Sn4RhWAu10 [R3] was studied in ML-DFT (r2SCAN), where its abs. cross section per particle volume (small sphere in water, 700–1350 nm) equals 3.7 μm²/μm³. Within ML-DFT (r2SCAN), CaIn24B3Pt4Au12 [#99] is found to have an abs. cross section per particle volume (small sphere in water, 700–1350 nm) of 3.4 μm²/μm³. Within ML-DFT (r2SCAN), Ag4Sn5 [#139] is found to have an abs. cross section per particle volume (small sphere in water, 700–1350 nm) of 2.0 μm²/μm³. MgNi3Sn2 [#194] was studied in ML-DFT (r2SCAN), where its abs. cross section per particle volume (small sphere in water, 700–1350 nm) equals 6.4 μm²/μm³.